At the ML-r2SCAN level, CoNbS2 (Pnma) shows a vib. free energy (600 K) of -95 meV/atom.
According to ML-r2SCAN+rVV10, MgRu2OsSi4 (P-1) has a vib. free energy (600 K) of -80 meV/atom.
At the ML-r2SCAN level, MgPd2 (Fddd) shows a vib. free energy (600 K) of -158 meV/atom.
According to ML-r2SCAN, YAsP (C2) has a vib. free energy (600 K) of -135 meV/atom.
According to ML-r2SCAN, Mo3ThRaO12 (P63/m, no. 176) has a vib. free energy (600 K) of -72 meV/atom.
According to ML-r2SCAN+U, KFeP2O7 (P21) has a vib. free energy (600 K) of -16 meV/atom.
According to ML-r2SCAN, LiO3 (lithium ozonide) (Imm2, no. 44) has a vib. free energy (600 K) of -42 meV/atom.
At the ML-r2SCAN level, C4H6BF4LiO2 (P212121) shows a vib. free energy (600 K) of 91 meV/atom.
At the ML-r2SCAN+rVV10 level, Sn14Pt15S18 (R3, no. 146) shows a vib. free energy (600 K) of -151 meV/atom.
At the ML-r2SCAN level, MnLiSb (P4/nmm, no. 129) shows a vib. free energy (600 K) of -153 meV/atom.
According to ML-r2SCAN+rVV10, B6H4Cl2CuP2S (P21/m, no. 11) has a vib. free energy (600 K) of 47 meV/atom.
According to ML-r2SCAN, CuLiAsO4 (Pnnm, no. 58) has a vib. free energy (600 K) of -39 meV/atom.
At the ML-r2SCAN+U+rVV10 level, ZnO2 (P63mc) shows a vib. free energy (600 K) of -46 meV/atom.
At the ML-r2SCAN level, ZnY2Se4 spinel shows a vib. free energy (600 K) of -186 meV/atom.
At the ML-r2SCAN level, Ga4SbAsP2 (R3, no. 146) shows a vib. free energy (600 K) of -134 meV/atom.
At the ML-r2SCAN+rVV10 level, InSbS3 (Pnma) shows a vib. free energy (600 K) of -156 meV/atom.
At the ML-r2SCAN+rVV10 level, InMnLaTe3 (Pnma, no. 62) shows a vib. free energy (600 K) of -250 meV/atom.
According to ML-r2SCAN, ZnK2RbH5 (I4/mcm, no. 140) has a vib. free energy (600 K) of -42 meV/atom.
At the ML-r2SCAN level, B2O3 (Cc) shows a vib. free energy (600 K) of 90 meV/atom.
According to ML-r2SCAN, CrGaO3 (Pnma, no. 62) has a vib. free energy (600 K) of -17 meV/atom.
According to ML-r2SCAN+rVV10, SnH3KO4S (P21/c, no. 14) has a vib. free energy (600 K) of 25 meV/atom.
According to ML-r2SCAN, ZrOMg (P213, no. 198) has a vib. free energy (600 K) of -72 meV/atom.
According to ML-r2SCAN, HfZrO4 (Pnnm) has a vib. free energy (600 K) of -42 meV/atom.
According to ML-r2SCAN+rVV10, ZnBaSbTe4 (Pm, no. 6) has a vib. free energy (600 K) of -252 meV/atom.